Predictions of a model fitted to DFT for materials that may not exist (not first-principles results).

With ML-r2SCAN with HSE06's shift, we obtain for amorphous Ti33As32Zr28Al7 oxide (remark: a learned potential made the glass; this method failed a lab check) an estimated E_Tauc of 4.36 eV.
With ML-r2SCAN with HSE06's shift, we obtain for amorphous (P2O5)0.8(La2O3)0.2 (remark: a learned potential made the glass; this method failed a lab check) an estimated E_Tauc of 6.94 eV.